Formula	Space group	Functional	Plasma energy ħω_p [eV]
Ce3Ru2Pd	P4/mmm	ML-r²SCAN	3.3